Properties predicted by machine learning (not first-principles results)

Q: What does ML-HSE06 + SOC give for Zn0.3125Cd0.6875Se/InP0.625Sb0.375 on InP(001) (remark: this method failed a lab check)?
A: The VBO (Zn$_{0.3125}$Cd$_{0.6875}$Se relative to InP$_{0.625}$Sb$_{0.375}$) is -1.2 eV.

Q: What does ML-RPBE give for RhFeB (001) (Cmcm, no. 63)?
A: The E$_{ads}$(H) from RPBE is -0.3 eV.

Task: estimate the ML-r2SCAN+rVV10 result for 1L BiOBr supported on VS$_{2}$.
Answer: unrelaxed work of separation W$_{sep}$ 0.2 J/m^2

Task: estimate the ML-r²SCAN result for amorphous Ta–Ba–Te–O (16.8 at.% Ta, 9.1 at.% Ba, 7.7 at.% Te and 66.4 at.% O) (remark: a learned potential made the glass).
Answer: low-frequency dielectric constant 16

Task: estimate the ML-r2SCAN+rVV10 result for P21/m MoTe2(001) on C2/m CuAl(001) (remark: this method failed a lab check).
Answer: interface separation energy 1.0 J/m^2

Task: estimate the ML-r²SCAN result for NpCa$_{4}$O$_{4}$ (I4/mmm, no. 139).
Answer: enthalpy of formation -2.8 eV/atom

Task: estimate the ML-r2SCAN+rVV10 result for HfO$_{2}$ (001) [Pbca] on top of PbCl$_{2}$ (101) [Pnma] (remark: this method failed a lab check).
Answer: interface separation energy 0.8 J/m^2

Task: estimate the ML-r2SCAN+rVV10 result for Cd2SeI2 (I-4m2).
Answer: hole eff. mass 1.0 m_e

Task: estimate the ML-r²SCAN result for crystalline ZnMoC$_{2}$ in contact with amorphous ZrO$_{2}$ (remark: a learned potential made the glass).
Answer: unrelaxed work of separation 2.1 J/m^2

Q: What does ML-r²SCAN give for AlLi$_{5}$Se$_{4}$ (C2, no. 5)?
A: The electronic contribution to the dielectric constant is 4.2.

Q: What does ML-r²SCAN give for the (100) surface of Cs4CePa2BiN6O6 (Fm-3m)?
A: The surface energy γ is 0.4 J/m^2.

Q: What does ML-HSE give for Zn$_{2}$CdMgSe$_{4}$ (102) (I$\bar{4}$2m, no. 121) (from the bulk band edges)?
A: The ionization potential is 6.4 eV.

Q: What does ML-r2SCAN+rVV10 give for SnCs$_{2}$OSe$_{2}$ (C2/m, no. 12)?
A: The hole eff. mass is 3.0 m_e.

Task: estimate the ML-r²SCAN result for ordered Ba$_{0.5}$Sr$_{0.5}$Sn$_{2}$ (F$\bar{4}$3m, no. 216).
Answer: modulus of elasticity in shear 22 GPa

Task: estimate the ML-r2SCAN+rVV10 result for amorphous Ag18Sb30Te52 (remark: a learned potential made the glass).
Answer: Young's modulus of elasticity 27 GPa

Task: estimate the ML-r2SCAN+rVV10 result for amorphous N:H (50 at.% N and 50 at.% H, ρ = 1.538 g/cm³) (remark: a learned potential made the glass).
Answer: formation energy E$_{f}$ -0.2 eV/atom

Task: estimate the ML-r2SCAN+rVV10 result for amorphous Hf–Nb–Lu–O (14.8 at.% Hf, 14.1 at.% Nb, 2.5 at.% Lu and 68.6 at.% O) (remark: a learned potential made the glass).
Answer: mass density ρ$_{m}$ 6.9 g/cm³

Task: estimate the ML-r2SCAN+rVV10 with HSE06 band edges result for a Ga$_{2}$AsP (100) [P$\bar{4}$m2] [zincblende (110)]/BeTe (111)B [F$\bar{4}$3m] stack, coincidence cell 2.
Answer: VBO (Ga$_{2}$AsP relative to BeTe) 0.1 eV

Q: What does ML-r²SCAN give for Ni$_{2}$LaCa (P4/mmm, no. 123)?
A: The intrinsic resistivity at 300 K is 21 μΩ·cm.

Task: estimate the ML-r²SCAN result for Lu2Au15Ag2 (Cm).
Answer: estimated band gap 0.0 eV

Q: What does ML-r²SCAN give for Zr$_{2}$Hf$_{3}$Ba$_{3}$GeN$_{10}$ (20$\bar{1}$) (C2/m, no. 12) (from the bulk band edges)?
A: The ionization potential is 3.3 eV.

Q: What does ML-r2SCAN+U give for Pt$_{3}$(CrO$_{3}$)$_{3}$·H$_{2}$O (P$\bar{1}$, no. 2)?
A: The hole eff. mass is 3 m_e.

Q: What does ML-r²SCAN give for Si$_{4}$Sn$_{2}$S$_{6}$O$_{3}$ (P2$_{1}$/c, no. 14) (remark: without LO-TO splitting)?
A: The highest optical phonon frequency at Γ is 992 cm-1.

Q: What does ML-HSE give for the (111) surface of FeTi3Nb2O12 (Pmna) (from the bulk band edges)?
A: The ionization potential is 6.0 eV.

Task: estimate the ML-r2SCAN+rVV10 result for Ga$_{4}$Yb$_{15}$Ba$_{5}$I$_{16}$ (P6$_{3}$mc, no. 186).
Answer: enthalpy of formation -1.4 eV/atom

Q: What does ML-HSE give for a Si self-interstitial in Sr$_{2}$SiO$_{4}$ (Pnma, no. 62) (remark: further charges may be stable)?
A: The (0/+) charge transition level above the VBM is 4.5 eV.

Q: What does ML-r²SCAN give for the Ta$_{3}$Sn–In$_{2}$AsP (110) interface?
A: The energy per unit interface area is 0.6 J/m^2.

Task: estimate the ML-r²SCAN result for amorphous HfPTe (atomic ratio Hf:P:Te = 19:28:53) (remark: a learned potential made the glass).
Answer: low-frequency dielectric constant 23

Q: What does ML-r²SCAN give for amorphous Mg–Si–Al–O (21.9 at.% Mg, 11 at.% Si, 9.3 at.% Al and 57.8 at.% O) (remark: a learned potential made the glass)?
A: The energy of formation is -3.0 eV/atom.

Q: What does ML-r²SCAN give for Cu$_{3}$NiRh$_{2}$ (R$\bar{3}$m, no. 166)?
A: The modulus of elasticity in shear is 82 GPa.

Task: estimate the ML-r2SCAN+U and HSE06 result for ScNiF5 (C2/c).
Answer: electronic contribution to the dielectric constant 2.2

Q: What does ML-r²SCAN give for Ba4SrSc9Cd3O10 (R-3m)?
A: The compression modulus is 75 GPa.